{"compound": "monoclinic EuV5O14", "space_group": "C2/c", "system": "H interstitial (H_i), defect formation energy minimized over growth conditions", "method": "ML-r²SCAN with HSE06 band edges", "remark": "further charges may be stable", "formation energy (EF = Eg/2) [eV]": -0.41}
{"compound": "ZnZrO3", "space_group": "C2/m", "system": "interstitial O, in the growth that favours it most", "method": "ML-r²SCAN with HSE06 band edges", "remark": "further charges may be stable", "formation energy (EF = Eg/2) [eV]": 1.98}